Estimates for ideal, clean interfaces

We ran estimated r²SCAN+rVV10 on Se(10-10) [P3121] covered by Na2Te(111) [Fm-3m] and found that its work of separation (WoS) is 0.35 J m-2.